melt-quenched amorphous SiBiON (34.6 at.% Si, 1.1 at.% Bi, 51.5 at.% O and 12.9 at.% N) was studied in ML-r²SCAN (remark: a learned potential made the glass), where its static relative permittivity equals 5.0. A La antisite on the Sn site in La₃MnSnSe₇ [#173] (at the allowed chemical potentials that minimize its formation energy) was studied in ML-r²SCAN+rVV10 with HSE06 band edges (remark: further charges may be stable), where its midgap formation energy equals 1.6 eV. amorphous Ga0.6Zr0.4N1.7 on 4H-SiC was studied in ML-r²SCAN with hybrid band edges (remark: a learned potential made the glass; this method failed a lab check), where its electron barrier from 4H-SiC into Ga₀.₆Zr₀.₄N₁.₇ equals -0.5 eV. Within ML-r²SCAN+U, with HSE06's ε∞, Sr₄NiO₅ [#129] is found to have a static dielectric constant κ of 20. Within ML-r²SCAN, Pd alloyed with Mn (T = 650 K) is found to have a grain-boundary segregation free energy ΔG_seg of 0.0 eV. Within ML-HSE, ScIn₂W₄N₆ [#194] is found to have a predicted bandgap of 0.0 eV. Within ML-HSE, double perovskite Sr₂CoTeO₆(010) (from the bulk band edges) is found to have a VBM depth below vacuum of 6.8 eV. Within ML-r²SCAN+rVV10, Ag₃Sn(100)/SrCuAs(112̄0) (remark: this method failed a lab check) is found to have a work per unit area to separate the interface into two free surfaces of 1.3 J/m2. Within ML-r²SCAN, Cu₃Ge(PO₄)₄ [#6] is found to have a heat of formation of -1.8 eV atom⁻¹. Cd(0001) on LiF(001) (rock salt structure) was studied in ML-r²SCAN+rVV10 (remark: this method failed a lab check), where its reversible work per unit area to separate the interface into two free surfaces equals 0.3 J/m2. Hf₃OS₅ [#8] was studied in ML-HSE06 with spin-orbit coupling where it matters, over all directions, where its conduction-band effective mass equals 0.7 m₀. Within ML-r²SCAN, KBaYB₆O₁₂ [#146] is found to have a high-frequency dielectric constant ε_∞ of 2.6. V₃S(100) on strontium hafnate (010) was studied in ML-r²SCAN+rVV10 with HSE06 band edges (remark: this method failed a lab check), where its Schottky barrier to the conduction band equals 1.7 eV. a-W-Sc (37 at.% Sc, balance W) was studied in ML-r²SCAN (remark: a learned potential made the glass), where its ΔE_f equals 0.3 eV atom⁻¹. Within an ML model of a dielectric-dependent hybrid+SOC, the β-Al₁.₅In₀.₅O₃/β-AlGaO₃ heterojunction, (010) orientation, at the in-plane lattice constant of β-Al₀.₇₅Ga₁.₂₅O₃ (remark: this method failed a lab check) is found to have an electron barrier from β-Al₁.₅In₀.₅O₃ into β-AlGaO₃ of 0.4 eV. Within ML-r²SCAN+rVV10 with HSE06 band edges, the Se vacancy in boron monoselenide [#187] (remark: further charges may be stable) is found to have an acceptor ionization energy (0/-1) of 1.3 eV.